About these data: all values are estimated by a machine-learned model of the named method and are neither calculated nor measured. Some random noise has been added.

In this work, the segregation energy (energy change on moving the dopant from inside the semiconductor to its most stable interface site) for the Pt3Sn (relaxed from COD 1523555)/Ge(001) heterointerface hosting interstitial C (remark: an idealized interface) at the ML-predicted r2SCAN level is about -2.32 eV.
Our ML-predicted r2SCAN estimate of the best-site segregation energy (interface minus semiconductor interior) for the Te_Si substitutional defect at an interface site in the amorphous Sc0.6La0.4O1.5/Si(001) stack (remark: an idealized interface; a learned potential made the glass) is -0.88 eV.
In the case of the In-on-Si substitution sitting between the Cu (fcc) film and the Si(111) surface (remark: an idealized interface), the segregation energy (energy change on moving the dopant from inside the semiconductor to its most stable interface site) from ML-predicted r2SCAN is -1.0 eV.
If ML-predicted r2SCAN is used for the Ag_i defect placed at the PtAl2-on-Ge(001) interface (remark: an idealized interface), the resulting interface segregation energy is -1.82 eV.
Within ML-predicted r2SCAN, the solute segregation energy (energy with the dopant at its preferred interface site less that with it in the semiconductor) for Zn on the Si sublattice at the buried interface of Ta5Si3 (relaxed from COD 1528331)-covered Si(111) (remark: an idealized interface) comes to -1.94 eV.
What does ML-predicted r2SCAN give for the segregation energy (negative when the best interface site is more stable than a site inside the semiconductor) of a single Au interstitial where Rh2Ge meets SiGe(001) (remark: an idealized interface)? -2.03 eV.
The segregation energy (final minus initial energy as the dopant leaves the semiconductor interior for the best interface site) that ML-predicted r2SCAN assigns to one Au atom in an interstitial position at the interface of SiGe(001) with an overlayer of HfC (remark: an idealized interface) is -2.9 eV.
The predicted minimum segregation energy (interface minus semiconductor interior, at the most favourable site) for a single Bi atom replacing Si at the plane of contact between amorphous Al0.6Nd0.4O1.5 and Si(001) (remark: an idealized interface; a learned potential made the glass), using ML-predicted r2SCAN, is -0.33 eV.
If you need the interfacial segregation energy (energy at the preferred interface site, taking the semiconductor interior as zero) for a single Sc interstitial sitting between the Ag film and the Si(110) surface (remark: an idealized interface), ML-predicted r2SCAN gives about -2.5 eV.
The value we adopt for the ML-predicted r2SCAN bulk-to-interface segregation energy of the C_i defect sitting between the ZrAg film and the Si(001) surface (remark: an idealized interface) is -3.63 eV.
